These calculated values have been blurred a little, so none is exact

approximate HSE06 run on α-quartz SiO2 [P3221], As on Si's site next to C on O's site (remark: As_Si–C_O can rearrange into a lower defect) finished: trap level E_t − E_v (−1/0) = 4.96 eV
approximate HSE06 run on m-HfO2, H_i–Y_Hf center finished: binding energy (Y_Hf^-1 + H_i^+1 -> (Y_Hf–H_i)^0, positive means attraction) = 0.53 eV
approximate HSE06 run on α-Al2O3 [R-3c, #167], Y_Al–Y_Al center finished: trap level E_t − E_v (+1/+2) = -0.03 eV
approximate HSE06 run on ZrHfO4 [Pc, #7], Y_Hf–Al_Zr center, long-range-ordered alloy finished: binding energy (Al_Zr^-1 + Y_Hf^-1 -> (Al_Zr–Y_Hf)^-2, positive means attraction) = 0.18 eV